# A fitted model's guesses for known or invented materials (not first-principles results)

[ML-r2SCAN+rVV10 with HSE06 band edges] monolayer BiOBr on graphite (remark: this method failed a lab check): electron barrier = -0.17 eV